Approximate values from a learned model for known or invented materials (not calculations):

With ML-HSE06, we obtain for MnBe7Tc8Te32 (P2/m) an estimated band gap of 0.00 eV.

With ML-r²SCAN+rVV10 with HSE06 band edges, we obtain for Im-3m Cs(110) on Pnma P2S3(100) (remark: this method failed a lab check) an electron barrier of 0.36 eV.

With ML-r²SCAN, we obtain for crystalline Ta3HfC4/amorphous HfO2, with 4.5 O/nm² at the interface (remark: a learned potential made the glass) a unrelaxed work of separation of 3.33 J/m².

Calculations on EuZrSn (P4/nmm) with ML-r²SCAN yield a bulk modulus of 51.8 GPa.

Calculations on amorphous Al0.6Ti0.4O1.7 on 4H-SiC with ML-r²SCAN with hybrid band edges (remark: a learned potential made the glass; this method failed a lab check) yield an electron barrier of 0.12 eV.

With ML-r²SCAN+rVV10, we obtain for amorphous Nb0.45Ta0.37Si0.18O2.41 (remark: a learned potential made the glass) a formation energy of -2.92 eV/atom.

With ML-r²SCAN+rVV10, we obtain for a bilayer of Sr2CuS2I2 (remark: this method failed a lab check) a work of separation of 0.257 J/m².

Calculations on the (100) surface of Mg2SiO4 (Pbam) with ML-RPBE yield an adsorption energy of CO by RPBE of -0.24 eV.

With ML-r²SCAN, we obtain for the VNi3 (101) surface (I4/mmm) a surface energy of 3.04 J/m2.

Calculations on K6Na2MnW6O24·12H2O (R-3m) with ML-r²SCAN+U yield a hole mass of 15.2 m_e.

Calculations on Cu5Bi12Pd7Pt5 (Amm2) with ML-r²SCAN yield a shear modulus of 24.6 GPa.

With ML-HSE06 + spin-orbit coupling, we obtain for the junction between AlxGa1−xSb (x = 0.9375) and In0.875Ga0.125As0.875Sb0.125 on a (001) AlSb substrate (remark: this method failed a lab check) a hole barrier from the first layer into the second of 0.00 eV.